{"compound": "largely disordered Pt3Sr gate electrode on a-HfO2", "method": "ML-DFT (r2SCAN)", "remark": "a learned potential made the glass; this method failed a lab check", "eWF [eV]": 4.24}
{"compound": "crystalline Zr3HfC4 gate electrode on a-HfSiO4, with 4.5 interfacial O atoms per nm²", "method": "ML-DFT (r2SCAN)", "remark": "a learned potential made the glass; this method failed a lab check", "eWF [eV]": 3.85}
{"compound": "largely disordered Hf3Ru gate electrode on a-Al2O3, with 4.5 interfacial O atoms per nm²", "method": "ML-DFT (r2SCAN)", "remark": "a learned potential made the glass; this method failed a lab check", "eWF [eV]": 3.65}
{"compound": "largely disordered BaTi gate electrode on a-ZrO2", "method": "ML-DFT (r2SCAN)", "remark": "a learned potential made the glass; this method failed a lab check", "eWF [eV]": 3.51}
{"compound": "crystalline Ti3MoN4 gate electrode on a-Al2O3, with 4.5 interfacial O atoms per nm²", "method": "ML-DFT (r2SCAN)", "remark": "a learned potential made the glass; this method failed a lab check", "eWF [eV]": 5.43}
{"compound": "crystalline WZn gate electrode on a-Al2O3, with 2 interfacial O atoms per nm²", "method": "ML-DFT (r2SCAN)", "remark": "a learned potential made the glass; this method failed a lab check", "eWF [eV]": 4.30}
{"compound": "Au3Re gate electrode on a-Al2O3", "method": "ML-DFT (r2SCAN)", "remark": "a learned potential made the glass; this method failed a lab check", "eWF [eV]": 4.81}
{"compound": "crystalline OsTi gate electrode on a-HfO2", "method": "ML-DFT (r2SCAN)", "remark": "a learned potential made the glass; this method failed a lab check", "eWF [eV]": 4.01}